| Crystal | Space group | System | Functional | Remark | Result |
|---|---|---|---|---|---|
| Ba₂SiO₄ | Pnma, No. 62 | boron substitutional on silicon (B_Si) | ML-r²SCAN with HSE06 band edges | further charges may be stable | (+/0) donor level above the valence band 1.15 eV |
| Mn₃Pb | P6₃/mmc, No. 194 | - | ML-r²SCAN | - | estimated energy band gap 0.00 eV |
| Cd4TeS3 | P-43m | Cd migration by the vacancy mechanism, charge: 2, path: the easiest | ML-HSE06 on a learned potential's paths | - | migration energy 0.78 eV |
| crystalline IrNb on amorphous HfO2 | - | - | ML-r²SCAN | a learned potential made the glass; this method failed a lab check | effective metal work function 4.19 eV |
| Mg₅Pd₄Al | P4/mmm, No. 123 | (1 0 1) face | ML-r²SCAN | - | surface energy γ 1.25 J/m^2 |
| TiGa2Si8Pt | Pc | - | ML-r²SCAN | - | room-temperature resistivity 51 uOhm cm |
| Sc₄Al₂O₉ | P2₁/c, No. 14 | - | ML-r²SCAN0 | - | static dielectric constant 13.1 |
| W₀.₅H₀.₂₉Ta₀.₁₅Co₀.₀₆ glass | - | - | ML-r²SCAN | a learned potential made the glass | energy of formation 0.16 eV atom⁻¹ |
| Sb(SO₄)F₃ | Pbcn, No. 60 | - | ML-r²SCAN+rVV10 | - | electron effective mass m* 0.83 m0 |
| ZnSiAs2 | I-42d | - | ML-r²SCAN, quasi-harmonic to first order | - | mean linear thermal expansion coefficient at 300 K from r2SCAN 6.5 ×10⁻⁶ K⁻¹ |
| MgCrN2 | R-3m | (10-17) surface | ML-r²SCAN | - | surface energy γ 1.61 J/m^2 |
| Si₂GeW₆Se₁₂S₆ | P4₂/m, No. 84 | - | ML-r²SCAN+rVV10 | - | static dielectric constant 9.6 |
| Ni₆Ge₂Bi₂O₁₃ | Pm, No. 6 | - | ML-r²SCAN | - | bulk modulus K 116 GPa |
| Mg₃Al₁₅Sb₂AsPd₈ | P6₃/m, No. 176 | - | ML-r²SCAN | - | formation energy -0.55 eV atom⁻¹ |
| NiTeO₄ | P2₁2₁2, No. 18 | (0 0 1) face | ML-r²SCAN+U | - | surface energy γ 1.10 J/m^2 |
| Y₃In₁₁S₁₈ | C2/m, No. 12 | (0 1 0) face | ML-r²SCAN | - | surface energy γ 0.38 J/m^2 |
| LiAgTcF₆ | P-31c, No. 163 | - | ML-HSE | - | estimated energy band gap 4.05 eV |
| IrAuZn₂ | Cmmm, No. 65 | (2 0 1) face | ML-r²SCAN | - | vacuum work function 4.87 eV |
| Si(100) contacted by ReB₂, with interfacial Ca | - | - | ML-r²SCAN with HSE06 band edges | this method failed a lab check | n-type Schottky barrier 0.27 eV |
| Sc₃RuCu₂ | Cmmm, No. 65 | - | ML-r²SCAN | - | bulk modulus K 111 GPa |
| Pd₈InSe₂ | Cm, No. 8 | (1 1 -1) face | ML-r²SCAN+rVV10 | - | vacuum work function 4.83 eV |
| VAu₄ | I4/m, No. 87 | (1 2 1) face | ML-RPBE | - | DFT (RPBE) adsorption energy for H* 0.26 eV |
| cubic LaNi₂(111)/orthorhombic SnS(100) stack | - | - | ML-r²SCAN+rVV10 | this method failed a lab check | interfacial work of separation 1.99 J/m^2 |
| Ge₂H₉ClVN₃O₃S | P-1, No. 2 | - | ML-r²SCAN+rVV10 | - | formation energy -0.83 eV atom⁻¹ |